# Values estimated by a neural network for real and hypothetical materials

ML-DD-RSH-CAM run on Ba4AgAuO6 in Cmcm, C dopant on an O site (remark: further charges may be stable) finished: trap level E_t − E_v (-/0) = 2.66 eV
ML-RPBE run on Ca2CuPtO6 in C2/m, (10-1) slab finished: RPBE adsorption energy of N = 1.66 eV
ML-r2SCAN+rVV10 run on MnAlGeSbS6 in P1 finished: average LTC at 300 K excluding isotope scattering, from r2SCAN Boltzmann transport calculations = 1.92 W/m-K
ML-r2SCAN run on Ca2NiTiO5 in P21/m, (201) slab finished: ionization potential (IP) = 4.61 eV
ML-r2SCAN with HSE06's shift run on a-YTeSe (atomic ratio Y:Te:Se = 21:51:28) (remark: a learned potential made the glass; this method failed a lab check) finished: predicted Tauc bandgap E_g = 1.04 eV
ML-r2SCAN+rVV10 run on orthorhombic InI(010) covered by cubic BN(110), lattice match 2 (remark: this method failed a lab check) finished: ideal work of separation = 0.32 J m-2
ML-r2SCAN+rVV10 run on FeB-structured TiSi(001)–Ta(110) interface (remark: this method failed a lab check) finished: ideal work of separation = 4.01 J m-2
ML-r2SCAN+U+rVV10 run on Mn16MoO20 in Cmmm finished: K_0 = 156 GPa
ML-r2SCAN run on amorphous Fe52Co22B18Ta8 (remark: a learned potential made the glass) finished: formation energy = 0.02 eV per atom
ML-r2SCAN+rVV10 with HSE06 band edges run on orthorhombic IrSi(010) deposited on monoclinic MgV2O6(001) (remark: this method failed a lab check) finished: E_c − E_F at the interface = 0.60 eV
ML-r2SCAN+rVV10 run on 1L-MoS2 contacted by Cu(110) finished: unrelaxed separation energy per unit area = 1.13 J m-2
ML-HSE06+SOC run on junction between In0.125Ga0.875As and Al0.75Ga0.25As0.875P0.125, pseudomorphic on InP(001) (remark: this method failed a lab check) finished: conduction-band offset (Al0.75Ga0.25As0.875P0.125 minus In0.125Ga0.875As) = 0.51 eV
ML-r2SCAN run on CuAg2Pt in P4/mmm finished: unscreened plasma frequency = 6.99 eV
ML-r2SCAN+rVV10 run on a-Zr–Y–Ta–O (20.5 at.% Zr, 11.1 at.% Y, 3.1 at.% Ta and 65.3 at.% O) (remark: a learned potential made the glass) finished: Young's modulus E = 129 GPa
ML-r2SCAN with hybrid band edges run on a-N0.9Ge0.1O2.45/Si3Ge (remark: a learned potential made the glass; this method failed a lab check) finished: conduction band offset (CBO, N0.9Ge0.1O2.45 relative to Si3Ge) = 2.06 eV
an ML model of a learned potential run on a-Si–Ti–Ga–O–N (30 at.% Si, 4 at.% Ti, 2.2 at.% Ga, 49.2 at.% O and 14.7 at.% N) finished: specific mass = 2.61 g/cc
ML-r2SCAN+rVV10 run on NaLiSnTe2 in Pm, (100) surface finished: ionization potential (IP) = 4.27 eV
ML-r2SCAN run on Li2Ge2O5 in Imm2, temperature: 300 finished: average LTC at 300 K excluding isotope scattering, from r2SCAN Boltzmann transport calculations = 25.3 W/m-K
ML-r2SCAN with HSE06 band edges run on NaScZnSiF10 in R-3, Zn vacancy, in the growth that favours it most (remark: further charges may be stable) finished: formation energy (E_F = E_g/2) = -0.33 eV
ML-r2SCAN run on a-Si–Sr–P–O (23.6 at.% Si, 8.9 at.% Sr, 3.2 at.% P and 64.2 at.% O) (remark: a learned potential made the glass) finished: static relative permittivity = 6.30
ML-r2SCAN with HSE06's shift run on amorphous Ga30Ge7Nb47Se16 (remark: a learned potential made the glass; this method failed a lab check) finished: predicted Tauc bandgap E_g = 2.46 eV
ML-r2SCAN with HSE06 band edges run on NiCoCrNbO6 in R-3, interstitial Ag, growth conditions most conducive to defect formation (remark: further charges may be stable) finished: formation energy (E_F = E_g/2) = 3.94 eV
ML-r2SCAN+rVV10 with HSE06 band edges run on 1L-α-In2Se3 (tetrahedral In down) contacted by Mg(0001) (remark: this method failed a lab check) finished: E_c − E_F at the interface = 0.07 eV
ML-r2SCAN+rVV10 with HSE06 band edges run on trigonal TiTe2(0001) deposited on cubic CdF2(111) (remark: this method failed a lab check) finished: E_c − E_F at the interface = 1.15 eV
ML-r2SCAN run on Ta3SiN4 in Pm-3m finished: K_0 = 285 GPa
ML-r2SCAN run on Ca2YTlC4O12 in C2/c finished: E_f = -2.26 eV per atom
ML-r2SCAN+rVV10 with HSE06 band edges run on SrPdS2 in Cmcm, Sr on Pd's site, in the growth that favours it most (remark: further charges may be stable) finished: formation energy (E_F = E_g/2) = 1.59 eV
ML-r2SCAN+rVV10 run on a-Al–Hf–La–O (18.4 at.% Al, 12.4 at.% Hf, 6.8 at.% La and 62.5 at.% O) (remark: a learned potential made the glass) finished: Young's modulus E = 127 GPa
ML-r2SCAN+rVV10 run on Ag2CdSiSe3S in Cm (remark: without LO-TO splitting) finished: highest Γ-point phonon frequency = 482 cm-1
ML-r2SCAN run on Lu5Fe2Sb in I4/mcm finished: unscreened plasma frequency = 1.99 eV
ML-r2SCAN+rVV10 run on H7C4N3O3 in P-1 finished: effective mass of electrons = 4.5 m₀
ML-r2SCAN run on amorphous Fe52La48 oxide (remark: a learned potential made the glass) finished: static relative permittivity = 20.4